Estimated by a model fitted to DFT

{"formula": "Pm-3m YZn(111)/P63/mmc Na3As(0001) interface", "xc": "ML-r2SCAN+rVV10", "remark": "this method failed a lab check: work of separation", "work of separation [J/m²]": 1.54}
{"formula": "Fm-3m BaF2(110)/Pm-3m BaZrO3(100) interface", "xc": "ML-r2SCAN+rVV10", "work of separation [J/m²]": 1.31}